{"compound": "NiSn on AlN(000-1)", "method": "ML-r²SCAN with HSE06 band edges", "remark": "this method failed a lab check", "Schottky barrier Φ_n [eV]": 3.1}
{"compound": "RbGaGe₄Se₁₀", "space_group": "Pc", "method": "ML-r²SCAN+rVV10", "E_f [eV/atom]": -0.5}
{"compound": "amorphous SiO₂–In₂O₃ (92.5 mol% SiO₂, 7.5 mol% In₂O₃)", "method": "ML-r2SCAN meta-GGA", "remark": "a learned potential made the glass", "static dielectric constant ε_0": 4.9}
{"compound": "MnBe₂VTe₃S₄", "space_group": "P4/nmm", "method": "ML-r²SCAN+rVV10", "E_f [eV/atom]": -0.7}
{"compound": "La₅Pt₂Sn", "space_group": "I4/mcm", "method": "ML-r2SCAN meta-GGA", "estimated band gap [eV]": 0.0}
{"compound": "amorphous GeO₂–ZrO₂–HfO₂ (44 mol% GeO₂, 37 mol% ZrO₂, 19 mol% HfO₂)", "method": "ML-r²SCAN+rVV10", "remark": "a learned potential made the glass", "density ρ [g/cc]": 5.6}
{"compound": "Pd₂O₃", "space_group": "C2/m", "method": "ML-r2SCAN meta-GGA", "incompressibility [GPa]": 165}
{"compound": "C₁₄H₁₄Sr₂Br₂N₄", "space_group": "P1̄", "method": "ML-r²SCAN+rVV10", "remark": "without LO-TO splitting", "highest optical phonon frequency at Γ [1/cm]": 3423}
{"compound": "Sc₂CuGe₂", "space_group": "C2/m", "method": "ML-r2SCAN meta-GGA", "plasma energy ħω_p [eV]": 2.7}
{"compound": "Ca2In on SiGe(110)", "method": "ML-r²SCAN with HSE06 band edges", "remark": "this method failed a lab check", "Schottky barrier Φ_n [eV]": 0.7}
{"compound": "cubic calcium telluride (100) with a tetragonal HgCdTe₂(001) [zincblende (100)] overlayer", "method": "ML-r²SCAN+rVV10 with HSE06 band edges", "valence-band edge of HgCdTe₂ above that of CaTe [eV]": 0.1}
{"compound": "Fe3CoRu2", "space_group": "P4/mmm", "method": "ML-r2SCAN meta-GGA", "shear modulus G [GPa]": 112}
{"compound": "lanthanum scandate/Y₀.₅La₀.₅LuO₃ heterojunction on BiSc₀.₂₅In₀.₇₅O₃(001)", "method": "an ML model of a dielectric-dependent hybrid + spin-orbit coupling", "remark": "this method failed a lab check", "valence-band edge of LaScO₃ above that of La₀.₅Y₀.₅LuO₃ [eV]": -0.4}
{"compound": "C₁₆H₁₇BrO₄", "space_group": "P2₁", "method": "ML-r²SCAN+rVV10", "estimated band gap [eV]": 3.5}
{"compound": "NdSm2Tb5", "space_group": "R-3m", "method": "ML-r2SCAN meta-GGA", "incompressibility [GPa]": 36}
{"compound": "a-Hf₀.₈Si₀.₂O₁.₇₁N₀.₁₉ on 4H-SiC", "method": "ML-r²SCAN with hybrid band edges", "remark": "a learned potential made the glass; this method failed a lab check", "conduction-band edge of Hf₀.₈Si₀.₂O₁.₇₁N₀.₁₉ above that of 4H-SiC [eV]": 1.0}